Surrogate-model predictions for possibly hypothetical materials (not first-principles results):

formula, space group, functional, result
rhombohedral K7HgLu2B15O30, "R32, No. 155", ML-DFT (r2SCAN), gap slope with pressure 9 meV/GPa
triclinic As2S6O21, "P-1, No. 2", ML-r²SCAN shifted to the HSE06 gap, direct absorption at 589 nm 0 per μm